A fitted model's guesses.

Na3LiUO5 (P-1) by ML-r²SCAN → electron effective mass 34 m_0
RbMgPTe4·6H2O (No. 216) by ML-r²SCAN → electron effective mass 0.49 m_0
RbNaPbO3 (No. 63) by ML-r²SCAN → electron effective mass 0.41 m_0
MnYInS3 (No. 62) by ML-r²SCAN → electron effective mass 1.59 m_0
Ba2LaRuO6 (No. 148) by ML-r²SCAN → electron effective mass 0.93 m_0
V2SnGeS4 (No. 31) by ML-r²SCAN → electron effective mass 1.45 m_0
Li2CdGeTe4 (No. 121) by ML-r2SCAN+rVV10 → electron effective mass 0.37 m_0
Cs3ClF6 (No. 71) by ML-r²SCAN → electron effective mass 8.0 m_0
Lu4AuTa11O36 (No. 24) by ML-r²SCAN → electron effective mass 3.6 m_0
Rb2NaInCl6 (No. 225) by ML-r2SCAN+rVV10 → electron effective mass 0.50 m_0
Mg2Be2Si4HgSe13 (No. 8) by ML-r2SCAN+rVV10 → electron effective mass 0.54 m_0
Si8H8BrNAu4S (No. 2) by ML-r2SCAN+rVV10 → electron effective mass 0.52 m_0
Rb4PbSi2S6 (No. 5) by ML-r²SCAN → electron effective mass 0.95 m_0
Sr11Sn4O24 (No. 88) by ML-r²SCAN → electron effective mass 1.94 m_0
Y6CrTa2S14 (No. 1) by ML-r²SCAN → electron effective mass 3.1 m_0
C4H11N9O8 (No. 2) by ML-r²SCAN → electron effective mass 14.8 m_0
ZnV4O11 (No. 2) by ML-r²SCAN → electron effective mass 3.4 m_0
PbLaCuSe3 (No. 63) by ML-r²SCAN → electron effective mass 0.60 m_0
PbAlNpO6 (No. 163) by ML-r²SCAN → electron effective mass 16.4 m_0
P4N4Br8 (P42/n) by ML-r2SCAN+rVV10 → electron effective mass 1.59 m_0
Fe7Zr3O15 (No. 9) by ML-r2SCAN+U → electron effective mass 18.3 m_0
C10H12CdO8 (No. 15) by ML-r2SCAN+rVV10 → electron effective mass 5.8 m_0
C16H23Nb3O6 (P1) by ML-r2SCAN+rVV10 → electron effective mass 16.9 m_0
RaCu2O4 (Cmmm) by ML-r2SCAN+U → electron effective mass 1.89 m_0